Machine-learning estimates, not calculations

* orthorhombic V6Si5 (011) on orthorhombic GdGaO3 (001): ML-predicted r2SCAN+rVV10 (remark: this method failed a lab check: work of separation) work of separation 1.8 J/m²
* cubic NiSi2 (110) on orthorhombic CrB4 (100): ML-predicted r2SCAN+rVV10 work of separation 3.7 J/m²
* orthorhombic BaAg2 (011) on orthorhombic RbO (001): ML-predicted r2SCAN+rVV10 (remark: this method failed a lab check: work of separation) work of separation 0.3 J/m²
* GaN (10−10) covered by RuAl (110): ML-predicted r2SCAN+rVV10 (remark: this method failed its lab check) work of separation 2.4 J/m²
* tetragonal TiAl (001) on cubic Cu (110): ML-predicted r2SCAN+rVV10 work of separation 4.1 J/m²
* cubic LaSn3 (100) on cubic ScNi2 (100): ML-predicted r2SCAN+rVV10 work of separation 3.3 J/m²
* P-31m Ta2N(0001) on Pm-3m HoTl(111): ML-predicted r2SCAN+rVV10 work of separation 3.4 J/m²
* I41md TaP(001) on Cmcm ScGe2(021): ML-predicted r2SCAN+rVV10 work of separation 4 J/m²
* cubic Pd (111) on monoclinic Ta6S (100): ML-predicted r2SCAN+rVV10 work of separation 4.6 J/m²
* CaO (110) covered by Al3Sc (111): ML-predicted r2SCAN+rVV10 (remark: this method failed a lab check: a work of adhesion's change between two substrates) work of separation 1.9 J/m²
* P63/mmc Ru(0001) on Fm-3m ScSe(100): ML-predicted r2SCAN+rVV10 work of separation 2.3 J/m²
* P63/mmc Zr3Al3C5(0001) on Fm-3m PbSe(111): ML-predicted r2SCAN+rVV10 (remark: this method failed a lab check: work of separation) work of separation 1.2 J/m²
* LiGaO2 (010) covered by In (101): ML-predicted r2SCAN+rVV10 (remark: this method failed a lab check: a work of adhesion's change between two substrates) work of separation 0.9 J/m²
* P4/mbm Hf3Si2(110) on I4/mcm TiSb2(110): ML-predicted r2SCAN+rVV10 work of separation 3.1 J/m²
* cubic LaNi2 (100) on cubic Al (100): ML-predicted r2SCAN+rVV10 work of separation 3.1 J/m²
* Sr-terminated SrHfO3 (101) covered by Al (111): ML-predicted r2SCAN+rVV10 (remark: this method failed a lab check: a work of adhesion's change between two substrates) work of separation 1.2 J/m²
* rhombohedral AgInO2 (01-12) on tetragonal FeF2 (110): ML-predicted r2SCAN+rVV10 work of separation 1.4 J/m²
* Fm-3m Ir(100) on P63/mcm Zr5Si3(10-10): ML-predicted r2SCAN+rVV10 work of separation 6.2 J/m²
* cubic Cu3Au (100) on cubic BN (110): ML-predicted r2SCAN+rVV10 (remark: this method failed a lab check: work of separation) work of separation 1.5 J/m²
* tetragonal TlInTe2 (110) on orthorhombic CaB2O4 (001): ML-predicted r2SCAN+rVV10 work of separation 0.3 J/m²
* orthorhombic V3B4 (001) on monoclinic SrBi2O4 (100): ML-predicted r2SCAN+rVV10 (remark: this method failed a lab check: work of separation) work of separation 1.5 J/m²
* tetragonal LaSF (101) on cubic SrO (100): ML-predicted r2SCAN+rVV10 work of separation 0.5 J/m²
* C2/m Nb6C5(11-1) on P63/mmc Mo2GaC(0001): ML-predicted r2SCAN+rVV10 work of separation 4.3 J/m²
* Mo(110) on GaPO4(01−12) (berlinite structure): ML-predicted r2SCAN+rVV10 (remark: this method failed a lab check: a work of adhesion's change between two substrates) work of separation 1.8 J/m²